| Formula | Space group | Theory | Result |
|---|---|---|---|
| Zn2SiTe4 | I-42m | ML-r2SCAN+rVV10 and r2SCAN | electron polaron binding energy 11 meV |
| Immm Ti3B4(001) on R-3m PtCoO2(01-12) | - | ML-r2SCAN+rVV10 | ΔΦ (Ti3B4 relative to PtCoO2) -1.26 eV |